formula	space group	method	Fermi velocity v<sub>F</sub> (rms) [×10⁵ m/s]
Ta3Nb3Cr8	I4/mmm	ML-DFT (r2SCAN)	3.90
cubic Laves phase GdRh<sub>2</sub>	-	ML-DFT (r2SCAN)	4.64
Ta<sub>2</sub>GaSnIr<sub>4</sub>	R3m	ML-DFT (r2SCAN)	3.33
Mg<sub>3</sub>Co<sub>2</sub>Cu<sub>2</sub>	R-3m	ML-DFT (r2SCAN)	5.58
TiY<sub>6</sub>Ga	Cmmm	ML-DFT (r2SCAN)	1.85
BaY<sub>10</sub>Ag<sub>8</sub>Sb<sub>8</sub>	Immm	ML-DFT (r2SCAN)	3.48
In3Co4Sn3	Pnna	ML-DFT (r2SCAN)	2.42
TiTa<sub>2</sub>S<sub>6</sub>	C2/m	ML-r²SCAN+rVV10	4.57